Estimated by a model fitted to DFT

β-Si3N4, Sn-on-Si substitution next to the Si-on-N substitution
functional: ML-estimated HSE06
remark: shallow levels aren't counted
+2/+1 thermodynamic level (from VBM): 1.53 eV

zinc-blende ZnS in F-43m, complex of Ba substituting for Zn and Na at a Zn site
functional: estimated HSE06
remark: shallow levels aren't counted
ε(0/-1) − E_V: 0.22 eV

corundum (Al2O3), Ga on O's site next to Te on O's site
functional: surrogate HSE06
remark: shallow levels aren't counted
thermodynamic +5/+3 level above the valence band: 1.6 eV

monoclinic HfO2, interstitial Hf with Cd occupying one Hf site as its nearest neighbour
functional: ML-HSE06
remark: shallow levels aren't counted
-2/-3 charge-state transition energy above the VBM: 5.67 eV

HfZrO4 in Pc, P on O's site next to interstitial H, an ordered alloy
functional: ML-estimated HSE06
remark: shallow levels aren't counted
+6/+4 level relative to the VBM: 1.95 eV

cubic Y2O3 in Ia-3, first-neighbour pair formed by one La atom in place of a host Y atom and substitutional Zr on the Y site
functional: ML-estimated HSE06
remark: shallow levels aren't counted
transition level above valence band (+2/+1): 0.15 eV

3C-SiC, O occupying one C site with Sn at a site normally held by C as its nearest neighbour
functional: ML-HSE06
remark: shallow levels aren't counted
(+1/0) level measured from the valence band maximum: 1.67 eV

h-BN, 1NN complex of interstitial N with Sn substituting for B
functional: surrogate HSE06
remark: shallow levels aren't counted
transition level above valence band (0/-1): 3.3 eV